Estimates for ideal, clean interfaces

- Cmcm FeAl6(100) on Fm-3m SrSe(100): surrogate r²SCAN+rVV10 (remark: this method failed a lab check: work of separation) W_sep 0.61 J m-2